# Properties predicted by machine learning for possibly hypothetical materials

ML-r²SCAN+rVV10 shifted to the HSE06 gap run on HfK8S12Sn2Zr (Cm) finished: static refractive index n(0) = 2.1
ML-DFT (r2SCAN) run on Al2O6Sr3 (R32) finished: absolute value of the hydrostatic piezoelectric modulus d_h = 0.2 pC/N